Estimates, from a fitted model

For each compound: ML-estimated enthalpy of formation [eV/atom]; ML-estimated tensile modulus [gigapascals]; ML-estimated compression modulus [GPa]; ML-estimated thermal conductivity [W/(m K)]; ML-estimated polycrystalline shear modulus [GPa]
Co1.9Fe0.1TiAl (Fm-3m): -0.56 240 180 27 90
Mg2Si3C2: -0.05 180 113 11 74
dipotassium diselenide: -1.10 23 18.3 1.1 9
Rb3NbSe2 (I4132): -0.99 19 17.8 0.9 7.0
CeIrClO4: -2.10 100 94 4.0 35
HgW2I2Br8: -0.53 18 12.6 0.63 7.0
ErAgS2: -1.52 65 65 1.1 24
ReLi4NO4 (I41/a): -1.80 90 55 2.4 37